Surrogate-model predictions

Crystal	Symmetry	Case	Functional	Remark	Result
SiGe, ordered as zinc blende (the real alloy is random)	-	As on Si's site next to O on Ge's site	ML-estimated HSE06	shallow levels aren't counted	position of the +1/0 level above the VBM 0.78 eV
ZrSiO4	I41/amd	As atom at an interstitial site in the +3 charge state, zircon-type	ML-r2SCAN	-	migration enthalpy 1.29 eV
diamond cubic Si	Fd-3m	P on Si's site next to interstitial Ni	ML-HSE06	-	pair binding energy at total charge +1 -0.08 eV
α-quartz SiO2	-	Ge at a site normally held by Si adjacent to N at an interstitial site	ML-estimated HSE06	shallow levels aren't counted	+1/0 ionization level above the VBM 2.61 eV
θ-Al2O3	-	nearest-neighbor pair of a Na atom at an interstitial site and N on the O site	ML-predicted HSE06	shallow levels aren't counted	transition level above valence band (+2/+1) 0.71 eV
zinc-blende SiC	-	nearest-neighbor pair of a Ni_i interstitial and a V_C vacancy	ML-predicted HSE06	shallow levels aren't counted	position of the +2/+1 level above the VBM 1.23 eV
h-BN	-	nearest-neighbor pair of O substituting for N and Ge at a B site	ML-HSE06	-	binding energy (positive if they attract) (Fermi level at the valence band's top) -1.48 eV
HfZrO4	Pc	Ta on the Hf sublattice as a nearest neighbour of interstitial Fe, an ordered alloy	ML-estimated HSE06	shallow levels aren't counted	depth of the +1/0 level below the CBM 1.06 eV
beta-Ga2O3	C2/m	first-neighbour pair formed by a single Si atom replacing O and an interstitial N atom	ML-estimated HSE06	-	binding energy (positive if they attract) (Si_O(0) + N_i(-1) → Si_O–N_i(-1)) 1.25 eV
monoclinic HfO2	-	B atom occupying a Hf site paired with Ti on the Hf site	ML-HSE06	-	binding energy (Fermi level at mid-gap) 0.34 eV
diamond	-	F_C substitution paired with interstitial Co	surrogate HSE06	-	association energy for F_C(-1) + Co_i(0) → F_C–Co_i(-1) 5.33 eV
Cu2O	Pn-3m	complex of K substituting for Cu and a vacant O site	ML-predicted HSE06	-	pair binding energy for a Fermi level at the conduction band's bottom 0.09 eV
wurtzite BeO	-	La substituting for Be and Zn occupying one Be site side by side	ML-estimated HSE06	shallow levels aren't counted	(-1/-3) level measured from the valence band maximum 9.03 eV
germanium	-	Zn on the Ge sublattice and Pd substituting for Ge side by side	surrogate HSE06	-	binding energy (positive if they attract) (Fermi level at the conduction band's bottom) -0.05 eV
TiO2	-	diffusing Co interstitials in charge state +1, anatase	ML-r2SCAN	-	long-range migration barrier 0.82 eV
CaF2	Fm-3m	Ge_int with charge +4, fluorite-type	ML-r2SCAN	-	migration barrier 2.39 eV